Surrogate-model predictions for materials that may not exist (not first-principles results)

[ML-r2SCAN+rVV10] HgSe in bilayer form (remark: this method failed a lab check): ideal work of separation = 0.36 J m-2
[ML-r2SCAN] Cd2 O8 Ru3 (space group C2/m, No. 12), neutral oxygen-site vacancy, under oxygen-rich conditions: E_form = 3.2 eV